Learned estimates of DFT results for real and hypothetical materials (not simulated directly).

* (101̄)-oriented Ca₂GeSe₄ surface (space group P2₁/m), from the bulk band edges: ML-hybrid DFT (HSE06) ionization potential 4.90 eV
* Fm-3m BaSe(100) on P213 ZrOS(100): ML-r2SCAN+rVV10 (remark: this method failed a lab check) work of separation 1.16 J/m²
* DyFe₂Co₉ (space group P4/mbm): ML-DFT (r2SCAN) formation energy -0.06 eV/atom
* InP/AlSb₀.₄₃₇₅As₀.₅₆₂₅ heterojunction grown on AlAs₀.₇₅Sb₀.₂₅(001): ML-HSE06 + spin-orbit coupling (remark: this method failed a lab check) hole barrier from the first layer into the second -0.43 eV